Machine-learning estimates, not calculations

[ML-estimated r²SCAN+rVV10] film of α-Al(111) on cubic rubidium bromide (100) (remark: this method failed a lab check: work of separation): work of separation = 0.2 J/m²
[ML-estimated r²SCAN+rVV10] film of tetragonal VNi₃(112) on tetragonal titanium diantimonide (110): work of separation = 3.1 J/m²